crystal, symmetry, system, functional, energy of formation [eV]
tetragonal titanium tungsten nitride (TiWN₃), "P4/nmm, tetragonal", "neutral W monovacancy (V_W), W-rich conditions", ML-r2SCAN, 2.34
hexagonal barium cobalt copper phosphide (Ba₂CoCuP₂), "P6̄m2, hexagonal", "neutral Cu monovacancy (V_Cu), Cu-rich conditions", ML-r2SCAN, 0.37
monoclinic Sr₄SiAt₄, "C2/m, monoclinic", "neutral At monovacancy (V_At), At-rich conditions", ML-r2SCAN+rVV10, 3.28
hexagonal intermetallic SrAuGa, "P6₃/mmc, hexagonal", "neutral Ga monovacancy (V_Ga), Ga-rich conditions", ML-r2SCAN, 1.07
tetragonal strontium copper oxide (Sr₈Cu₈O₂₃), "I4mm, tetragonal", "neutral Sr monovacancy (V_Sr), Sr-rich conditions", ML-r2SCAN+U, 9.05
Ba16Hf3Bi3N8, Cmmm, "neutral N vacancy, N-rich", ML-r2SCAN, 3.21
tetragonal CdSrSi₂P₄, "I4̄, tetragonal", "neutral Cd monovacancy (V_Cd), Cd-rich conditions", ML-r2SCAN, 2.19
TlAlCr2O8, C2/m, "neutral O vacancy, O-rich", ML-r2SCAN, 3.40